Predictions of a model fitted to DFT for materials that may not exist (not calculations)

Crystal  Theory  Remark  Barrier height for holes going from the first layer to the second layer [eV]
K₀.₅Ag₀.₅TaO₃/LaAlO₃ (substrate: SrTiO₃(001))  an ML model of a dielectric-dependent hybrid+SOC  this method failed a lab check  0.30
PbTiO3/AgNbO3 on SrZr0.25Ti0.75O3(001)  an ML model of a dielectric-dependent hybrid+SOC  this method failed a lab check  0.26
Ba0.5Pb0.5Sn0.5Ti0.5O3/SrZrO3 on LaLuO3(001)  an ML model of a dielectric-dependent hybrid+SOC  this method failed a lab check  0.73
PbTiO₃/AgNbO₃ (substrate: GdScO₃(001))  an ML model of a dielectric-dependent hybrid+SOC  this method failed a lab check  0.28
KNbO₃/PbTiO₃ (substrate: PrScO₃(001))  an ML model of a dielectric-dependent hybrid+SOC  this method failed a lab check  -0.87
β-Al₀.₅In₀.₂₅Ga₁.₂₅O₃/β-Al₁.₂₅In₀.₂₅Ga₀.₅O₃ (substrate: β-Al₀.₅Ga₁.₅O₃(001))  an ML model of a dielectric-dependent hybrid+SOC  this method failed a lab check  0.29
PbHf₀.₂₅Ti₀.₇₅O₃/KTaO₃ (substrate: NdGaO₃(001))  an ML model of a dielectric-dependent hybrid+SOC  this method failed a lab check  1.35
NaNbO₃/YSc₀.₂₅In₀.₇₅O₃ (substrate: LaAlO₃(001))  an ML model of a dielectric-dependent hybrid+SOC  this method failed a lab check  -0.37
β-Al₀.₂₅In₀.₅Ga₁.₂₅O₃/β-Al₁.₅Ga₀.₅O₃ (substrate: β-Ga₂O₃(010))  an ML model of a dielectric-dependent hybrid+SOC  this method failed a lab check  0.28
K₀.₅Na₀.₅NbO₃/K₀.₅Na₀.₅SbO₃ (substrate: SrSn₀.₅Ti₀.₅O₃(001))  an ML model of a dielectric-dependent hybrid+SOC  this method failed a lab check  0.51
Ba₀.₅Ca₀.₅TiO₃/NaSbO₃ (substrate: SrTiO₃(001))  an ML model of a dielectric-dependent hybrid+SOC  this method failed a lab check  1.05
K₀.₅Na₀.₅Ta₀.₅Nb₀.₅O₃/SrTiO₃ (substrate: BaSnO₃(001))  an ML model of a dielectric-dependent hybrid+SOC  this method failed a lab check  -0.17
Ca0.5Pb0.5ZrO3/K0.5Ag0.5Ta0.75Sb0.25O3 on PbSnO3(001)  an ML model of a dielectric-dependent hybrid+SOC  this method failed a lab check  0.98
β-Ga₂O₃/β-Al₁.₂₅Ga₀.₇₅O₃ (substrate: β-Al₀.₅Ga₁.₅O₃(001))  an ML model of a dielectric-dependent hybrid+SOC  this method failed a lab check  0.20
K₀.₅Na₀.₅TaO₃/PbTiO₃ (substrate: CaZr₀.₅Ge₀.₅O₃(001))  an ML model of a dielectric-dependent hybrid+SOC  this method failed a lab check  -1.48
β-Al₀.₂₅Ga₁.₇₅O₃/β-Ga₂O₃ (substrate: β-Al₀.₇₅In₀.₂₅GaO₃(001))  an ML model of a dielectric-dependent hybrid+SOC  this method failed a lab check  0.00
KTaO₃/NaTaO₃ (substrate: Sr₀.₅Pb₀.₅TiO₃(001))  an ML model of a dielectric-dependent hybrid+SOC  this method failed a lab check  0.08
YLuO₃/KTa₀.₇₅Nb₀.₂₅O₃ (substrate: KNbO₃(001))  an ML model of a dielectric-dependent hybrid+SOC  this method failed a lab check  0.33
Ba₀.₅Sr₀.₅TiO₃/BaZrO₃ (substrate: GdScO₃(001))  an ML model of a dielectric-dependent hybrid+SOC  this method failed a lab check  0.69
NaNbO₃/Ca₀.₅Pb₀.₅SnO₃ (substrate: Ba₀.₅Pb₀.₅Ti₀.₂₅Ge₀.₇₅O₃(001))  an ML model of a dielectric-dependent hybrid+SOC  this method failed a lab check  -0.92
β-Al₁.₂₅Ga₀.₇₅O₃/β-Ga₂O₃ (substrate: β-In₀.₂₅Ga₁.₇₅O₃(001))  an ML model of a dielectric-dependent hybrid+SOC  this method failed a lab check  -0.17
BaTiO₃/LaGa₀.₅Sc₀.₅O₃ (substrate: PbZr₀.₂₅Hf₀.₇₅O₃(001))  an ML model of a dielectric-dependent hybrid+SOC  this method failed a lab check  0.40
YScO₃/PbTiO₃ (substrate: SrTiO₃(001))  an ML model of a dielectric-dependent hybrid+SOC  this method failed a lab check  -1.17
LaGa₀.₇₅Sc₀.₂₅O₃/LaSc₀.₇₅Y₀.₂₅O₃ (substrate: NaTaO₃(001))  an ML model of a dielectric-dependent hybrid+SOC  this method failed a lab check  -0.17
NaNbO₃/SrSnO₃ (substrate: SrTiO₃(001))  an ML model of a dielectric-dependent hybrid+SOC  this method failed a lab check  0.57
LaInO3/LaAl0.5Lu0.5O3 on SrTiO3(001)  an ML model of a dielectric-dependent hybrid+SOC  this method failed a lab check  0.10
NaTaO₃/BiAl₀.₅Sc₀.₅O₃ (substrate: SrSn₀.₇₅Ti₀.₂₅O₃(001))  an ML model of a dielectric-dependent hybrid+SOC  this method failed a lab check  -0.62
β-In₀.₅Ga₁.₅O₃/β-AlIn₀.₅Ga₀.₅O₃ (substrate: β-Al₀.₅In₀.₅GaO₃(010))  an ML model of a dielectric-dependent hybrid+SOC  this method failed a lab check  0.09
PbZr₀.₂₅Ti₀.₇₅O₃/Na₀.₅Ag₀.₅TaO₃ (substrate: LaIn₀.₅Lu₀.₅O₃(001))  an ML model of a dielectric-dependent hybrid+SOC  this method failed a lab check  0.48
PbTiO3/SrGeO3 on PbHfO3(001)  an ML model of a dielectric-dependent hybrid+SOC  this method failed a lab check  0.82
LaGaO₃/CaTiO₃ (substrate: CaTiO₃(001))  an ML model of a dielectric-dependent hybrid+SOC  this method failed a lab check  -0.12
NaTa₀.₂₅Nb₀.₇₅O₃/K₀.₅Ag₀.₅Nb₀.₇₅Sb₀.₂₅O₃ (substrate: La₀.₅Bi₀.₅ScO₃(001))  an ML model of a dielectric-dependent hybrid+SOC  this method failed a lab check  0.01